Estimated by a model fitted to DFT

ML-predicted r2SCAN+rVV10 run on Im3̄m V(110) deposited on P6̄m2 LiPd(101̄1) finished: work of separation W_sep = 3.2 J m⁻²
ML-predicted r2SCAN+rVV10 run on P4/mbm Mo₃B₂(100) deposited on P6₃/mmc Ho(0001) finished: work of separation W_sep = 4.1 J m⁻²
ML-predicted r2SCAN+rVV10 run on Nb(110) coating on CoO-terminated PtCoO₂(011̄1) (delafossite structure) (remark: this method has passed no lab check, and failed one on pairs that react) finished: work of separation W_sep = 4 J m⁻²
ML-predicted r2SCAN+rVV10 run on Pm3̄m PrHg(111) deposited on R3̄m MgB₉N(0001) (remark: this method failed a lab check: work of separation) finished: work of separation W_sep = 2.6 J m⁻²